Estimates from a network trained on simulations (not calculations).

Crystal; Symmetry; System; Method; Remark; Result
TiAl3C; Pnma; (001) surface; ML-r2SCAN meta-GGA; -; electron work function 3.9 eV
Ca5Gd2Nb4O18; P-3m1; -; ML-r2SCAN meta-GGA; -; effective mass of holes 3.2 mₑ
scandium(III) molybdate; Pbcn; Mg_Sc; ML-HSE06 hybrid DFT; further charges may be stable; trap level Et − Ev (0/1-) 0.8 eV
LaNb3; R-3m; La and Nb on each other's sites, charge: 0; ML-r2SCAN meta-GGA; -; antisite pair formation energy (nearby sites) 1.3 eV
V2CuGe; Fm-3m; (1 1 1)-oriented surface; an ML model of the study of adsorption in HSE06+D4 (starting from r2SCAN's structures); -; ΔE_H* (HSE06+D4) -1.0 eV
rhombohedral NaHoS2 (0001)/cubic GaAs (111)B; -; -; ML-r2SCAN+rVV10; this method failed a lab check; separation work 0.8 J/m2
bilayer TeBr2O8; -; -; ML-r2SCAN+rVV10; this method failed a lab check; interfacial work of separation 0.40 J/m2
Lu3Al2B3O12; Ia-3d; -; ML-r2SCAN meta-GGA; -; predicted bandgap 5.7 eV